NaCeS2 (R-3m)
functional: ML-r2SCAN+rVV10
longitudinal wave velocity: 4.6 km/s

Ba$_7$V$_7$SnP$_8$ (Pm$\bar{3}$n)
functional: ML-r²SCAN
longitudinal wave velocity: 4.4 km/s

K$_3$GaSe$_3$ (R32)
functional: ML-r2SCAN+rVV10
longitudinal wave velocity: 3.1 km/s

Y2ZrP (Cmcm)
functional: ML-r²SCAN
longitudinal wave velocity: 5.3 km/s

ZrCu$_2$Pt (Cmcm)
functional: ML-r²SCAN
longitudinal wave velocity: 4.6 km/s

V2MnIr2CuGa2 (P-4m2)
functional: ML-r²SCAN
longitudinal wave velocity: 4.8 km/s

Al7Zn6Sn3Rh18 (Pbam)
functional: ML-r²SCAN
longitudinal wave velocity: 5.8 km/s

Ti3TaPd2 (P4/mmm)
functional: ML-r²SCAN
longitudinal wave velocity: 4.8 km/s

Sr3RhZn (P-1)
functional: ML-r²SCAN
longitudinal wave velocity: 3.0 km/s

Au$_2$Sc$_3$O (R$\bar{3}$m)
functional: ML-r²SCAN
longitudinal wave velocity: 4.6 km/s

Au$_2$PdIn (P4/mmm)
functional: ML-r²SCAN
longitudinal wave velocity: 3.4 km/s

La$_6$CdS$_8$ (Fm$\bar{3}$m)
functional: ML-r2SCAN+rVV10
longitudinal wave velocity: 4.9 km/s